Estimates for ideal, clean interfaces

## P-3m1 SiTe2(0001) on P41212 SiO2(100)
estimated r2SCAN+rVV10 results
remark: this method failed a lab check: work of separation
ideal work of separation: 0.96 J m-2

## vanadium(100) [Im-3m]/Pt2Ge(10-11) [P-62m]
estimated r2SCAN+rVV10 results
ideal work of separation: 4.96 J m-2

## gold(111) [Fm-3m]/Zn3Mo2O9(001) [P21/m]
estimated r2SCAN+rVV10 results
remark: this method failed a lab check: work of separation
ideal work of separation: 0.75 J m-2

## cobalt(0001) [P63/mmc]/strontium titanate (100) [Pm-3m]
estimated r2SCAN+rVV10 results
remark: this method failed a lab check: work of separation
ideal work of separation: 1.39 J m-2

## SrHg(110) [Pm-3m]/RuAl2(111) [Fddd]
estimated r2SCAN+rVV10 results
remark: this method failed a lab check: work of separation
ideal work of separation: 1.71 J m-2

## lead(100) [Fm-3m]/magnesium(10-10) [P63/mmc]
estimated r2SCAN+rVV10 results
ideal work of separation: 1.08 J m-2

## strontium carbonate (001) [Pnma]/Ge2ON2(100) [Cmc21]
estimated r2SCAN+rVV10 results
ideal work of separation: 1.62 J m-2

## zinc cyanamide (100) [I-42d]/InGaN2(100) [Pmc21] [wurtzite (11-20)]
estimated r2SCAN+rVV10 results
ideal work of separation: 0.65 J m-2

## bismuth(01-12) [R-3m]/platinum digermanide (110) [Pnnm]
estimated r2SCAN+rVV10 results
ideal work of separation: 0.78 J m-2

## thorium tetrachloride (101) [I41/amd]/lithium fluoride (100) [Fm-3m]
estimated r2SCAN+rVV10 results
ideal work of separation: 0.22 J m-2

## beryllium(0001) in contact with rhombohedral perovskite-structured lanthanum aluminate (10−14)
estimated r2SCAN+rVV10 results
remark: this method failed a lab check: a work of adhesion's change between two substrates
ideal work of separation: 1.26 J m-2

## nickel monosilicide (111) [Pnma]/dicalcium silicide (011) [Pnma]
estimated r2SCAN+rVV10 results
remark: this method failed a lab check: work of separation
ideal work of separation: 2.19 J m-2

## PdCoO2(0001) [R-3m]/yttrium disilicide (101) [I41/amd]
estimated r2SCAN+rVV10 results
ideal work of separation: 4.56 J m-2

## nickel(001) in contact with scheelite-structured barium tungstate (101)
estimated r2SCAN+rVV10 results
remark: this method failed a lab check: a work of adhesion's change between two substrates
ideal work of separation: 0.85 J m-2

## hafnium dihydride (112) [I4/mmm]/pentavanadium trisilicide (100) [I4/mcm]
estimated r2SCAN+rVV10 results
ideal work of separation: 3.38 J m-2

## rhodium(001) in contact with Hf-terminated aluminium diboride-structured hafnium diboride (0001)
estimated r2SCAN+rVV10 results
remark: this method has passed no lab check, and failed one on pairs that react
ideal work of separation: 6.61 J m-2

## Pm-3n Nb3Te(110) on I-43d Bi4Si3O12(110)
estimated r2SCAN+rVV10 results
remark: this method failed a lab check: work of separation
ideal work of separation: 2.69 J m-2

## Bi2GeO5(100) [Cmc21]/barium tungstate (112) [I41/a]
estimated r2SCAN+rVV10 results
ideal work of separation: 1.19 J m-2

## Nb3B4(001) [Immm]/Ca3BiN(100) [Pm-3m]
estimated r2SCAN+rVV10 results
remark: this method failed a lab check: work of separation
ideal work of separation: 1.58 J m-2

## LaMg2(111) [Fd-3m]/LaPb3(111) [Pm-3m]
estimated r2SCAN+rVV10 results
ideal work of separation: 1.66 J m-2

## indium monoselenide (0001) [P-6m2]/CaGeN2(110) [I-42d]
estimated r2SCAN+rVV10 results
ideal work of separation: 0.39 J m-2

## P63/mmc Er(0001) on P-3m1 TiS2(0001)
estimated r2SCAN+rVV10 results
remark: this method failed a lab check: work of separation
ideal work of separation: 3.55 J m-2

## ruthenium(0001) [P63/mmc]/boron(11-20) [R-3m]
estimated r2SCAN+rVV10 results
remark: this method failed a lab check: work of separation
ideal work of separation: 3.74 J m-2

## nickel subsulfide (10-11) [R32]/silver tetrafluoroaurate (100) [I4/mcm]
estimated r2SCAN+rVV10 results
remark: this method failed a lab check: work of separation
ideal work of separation: 0.73 J m-2

## platinum disulfide (0001) [P-3m1]/zinc ferrite (111) [Fd-3m]
estimated r2SCAN+rVV10 results
ideal work of separation: 0.4 J m-2

## palladium ditelluride (0001) [P-3m1]/Sr4As2O(001) [I4/mmm]
estimated r2SCAN+rVV10 results
remark: this method failed a lab check: work of separation
ideal work of separation: 0.79 J m-2

## Pm-3m LaMg(110) on I4/mmm NbPd3(001)
estimated r2SCAN+rVV10 results
ideal work of separation: 2.92 J m-2

## magnesium(0001) in contact with aluminium diboride-structured magnesium diboride (10−11)
estimated r2SCAN+rVV10 results
remark: this method has passed no lab check, and failed one on pairs that react
ideal work of separation: 1.84 J m-2

## YCo5(0001) [P6/mmm]/Ni2In3(01-11) [P-3m1]
estimated r2SCAN+rVV10 results
ideal work of separation: 3.03 J m-2

## iridium(001) in contact with CrB-structured vanadium monoboride (111)
estimated r2SCAN+rVV10 results
remark: this method has passed no lab check, and failed one on pairs that react
ideal work of separation: 6.19 J m-2

## lanthanum monosulfide (100) [Fm-3m]/thallium indium ditelluride (110) [I4/mcm]
estimated r2SCAN+rVV10 results
remark: this method failed a lab check: work of separation
ideal work of separation: 1.23 J m-2

## yttrium diboride (11-20) [P6/mmm]/silver gallium sulfide (103) [I-42d]
estimated r2SCAN+rVV10 results
remark: this method failed a lab check: work of separation
ideal work of separation: 2.45 J m-2